# Properties predicted by machine learning for materials that may not exist

ML-r²SCAN run on Tc9C4 (R32, No. 155) finished: G-modulus = 142 GPa
ML-r²SCAN run on SrRh2Ga (P-1, No. 2) finished: G-modulus = 35.3 GPa
ML-r²SCAN run on Rb3PuO4(OH)2·H2O (P21/c) finished: G-modulus = 11.9 GPa
ML-r²SCAN run on Zn2InPN4 (Pmn2_1, No. 31) finished: G-modulus = 88 GPa
ML-r²SCAN+rVV10 run on C3H4KCl7O (P2_1, No. 4) finished: G-modulus = 5.1 GPa
ML-r²SCAN run on Nb6AgSe (Cmcm, No. 63) finished: G-modulus = 39.7 GPa
ML-r²SCAN run on In2IrS5 (Pbam, No. 55) finished: G-modulus = 24.5 GPa
ML-r²SCAN run on Zr14Ta2Fe7H17 (R-3m) finished: G-modulus = 59 GPa
ML-r²SCAN run on SnWO4 (I4_1/amd, No. 141) finished: G-modulus = 20.6 GPa
ML-r²SCAN run on strontium-intercalated graphite (SrC6) finished: G-modulus = 102 GPa
ML-r²SCAN run on Na8As2Te (P-1, No. 2) finished: G-modulus = 12.9 GPa
ML-r²SCAN run on MoFe2La3 (Imma, No. 74) finished: G-modulus = 17.8 GPa